Learned estimates of DFT results for possibly hypothetical materials

Mo₅H₄Br₂Se₄ in P2₁/c was studied in ML-r2SCAN+rVV10, where its valence-band hole effective mass equals 4.6 mₑ.

GdSbI₆ in C2 was studied in ML-r2SCAN+rVV10, where its valence-band hole effective mass equals 1.34 mₑ.

Within ML-r2SCAN, EuMg₂OsH₈ in P3̄m1 is found to have a valence-band hole effective mass of 9.2 mₑ.

Within ML-r2SCAN+rVV10, InIrSe₃ in C2/m is found to have a valence-band hole effective mass of 0.78 mₑ.

Within ML-r2SCAN+U, LiNiAsO4 in Pnma is found to have a valence-band hole effective mass of 4.3 mₑ.

Ho₂NiSbO₆ in R3 was studied in ML-r2SCAN+U, where its valence-band hole effective mass equals 8.5 mₑ.

La₆Po₃S₂O₄ in P1̄ was studied in ML-r2SCAN+rVV10, where its valence-band hole effective mass equals 0.70 mₑ.

Mg₃LaP₂N in Immm was studied in ML-r2SCAN, where its valence-band hole effective mass equals 0.52 mₑ.

Within ML-r2SCAN+rVV10, magnesium fluoride in Pnma is found to have a valence-band hole effective mass of 5.8 mₑ.

Within ML-r2SCAN+rVV10, Li₆MgTe₄ in P6₃/mcm is found to have a valence-band hole effective mass of 0.77 mₑ.

Sr6N3BrF2 in P-3m1 was studied in ML-r2SCAN, where its valence-band hole effective mass equals 13.7 mₑ.

Cu₂YLaS₄ in P2/m was studied in ML-r2SCAN, where its valence-band hole effective mass equals 1.02 mₑ.

C10H14Cl2F5As3Ti in C2/c was studied in ML-r2SCAN+rVV10, where its valence-band hole effective mass equals 4.9 mₑ.

Within ML-r2SCAN, Tm₅(InO₃)₂F₉ in C2/c is found to have a valence-band hole effective mass of 4.0 mₑ.

CsTb5S8 in C2/m was studied in ML-r2SCAN+rVV10, where its valence-band hole effective mass equals 1.37 mₑ.

Ca₃Mo₂O₇ in Fmmm was studied in ML-r2SCAN+U, where its valence-band hole effective mass equals 2.95 mₑ.